Estimates from a network trained on simulations for known or invented materials (not first-principles results):

Nd3SbSe2 in Immm, (015) face / ML-r2SCAN meta-GGA / E_vac − E_F 2.84 eV